## largely disordered Rh3Y on amorphous HfO2
ML-r²SCAN results
remark: a learned potential made the glass
unrelaxed work of separation: 3.54 J/m²

## Nb3Cr on amorphous HfO2
ML-r²SCAN results
remark: a learned potential made the glass
unrelaxed work of separation: 3.05 J/m²

## crystalline VWN₂/Al₂O₃ interface
ML-r²SCAN results
remark: a learned potential made the glass
unrelaxed work of separation: 1.59 J/m²

## crystalline Si₃Al/HfO₂ interface
ML-r²SCAN results
remark: a learned potential made the glass
unrelaxed work of separation: 2.41 J/m²

## HfOs on amorphous ZrO2 with 7 O/nm² between them
ML-r²SCAN results
remark: a learned potential made the glass
unrelaxed work of separation: 3.90 J/m²

## PdRu/Al₂O₃ interface
ML-r²SCAN results
remark: a learned potential made the glass
unrelaxed work of separation: 1.07 J/m²

## LaTi on amorphous ZrO2
ML-r²SCAN results
remark: a learned potential made the glass
unrelaxed work of separation: 3.83 J/m²

## Ti₃Sr/HfSiO₄ interface
ML-r²SCAN results
remark: a learned potential made the glass
unrelaxed work of separation: 2.44 J/m²

## crystalline IrRu on amorphous ZrO2 with 7 O/nm² between them
ML-r²SCAN results
remark: a learned potential made the glass
unrelaxed work of separation: 1.65 J/m²

## CaIr/Al₂O₃ interface
ML-r²SCAN results
remark: a learned potential made the glass
unrelaxed work of separation: 2.16 J/m²

## crystalline VWC₂/HfSiO₄ interface, interfacial oxygen 2 nm⁻²
ML-r²SCAN results
remark: a learned potential made the glass
unrelaxed work of separation: 1.47 J/m²

## BaHf/ZrO₂ interface, interfacial oxygen 2 nm⁻²
ML-r²SCAN results
remark: a learned potential made the glass
unrelaxed work of separation: 3.21 J/m²